Approximate values from a learned model for known or invented materials:

[ML-r2SCAN] LiBi3O8 [P-1], (001) surface, from the bulk band edges: valence band maximum below the vacuum level = 7.69 eV
[ML-HSE06] magnesium molybdate (MgMoO4) [P2/c, No. 13], (010) surface plane, from the bulk band edges: valence band maximum below the vacuum level = 7.88 eV
[ML-HSE06] CaSbF5 [Pbcm, No. 57], (100) surface plane, from the bulk band edges: valence band maximum below the vacuum level = 8.13 eV
[ML-HSE06] CaAlSiN3 [P21], (100) surface, from the bulk band edges: valence band maximum below the vacuum level = 4.14 eV
[ML-HSE06] Cu2Ga2Ge4O13 [P3m1, No. 156], (0001) surface plane, from the bulk band edges: valence band maximum below the vacuum level = 8.37 eV
[ML-HSE06] ZrNO4 [P21], (111) surface, from the bulk band edges: valence band maximum below the vacuum level = 8.29 eV
[ML-HSE06] LaGaOS2 [Pbcm, No. 57], (010) surface plane, from the bulk band edges: valence band maximum below the vacuum level = 6.71 eV
[ML-r²SCAN+rVV10] HfSnS3 [Pnma, No. 62], (101) surface plane, from the bulk band edges: valence band maximum below the vacuum level = 5.13 eV
[ML-HSE06] Cs3BS3 [Imm2, No. 44], (031) surface plane, from the bulk band edges: valence band maximum below the vacuum level = 3.97 eV
[ML-HSE06] LiReO4 [P-1], (01-1) surface, from the bulk band edges: valence band maximum below the vacuum level = 9.15 eV
[ML-r²SCAN+rVV10] titanium(IV) oxide (TiO2) [I-42d, No. 122], (101) surface plane, from the bulk band edges: valence band maximum below the vacuum level = 8.51 eV
[ML-r²SCAN+rVV10] NaLiMg3S4 [P3m1, No. 156], (10-19) surface plane, from the bulk band edges: valence band maximum below the vacuum level = 5.52 eV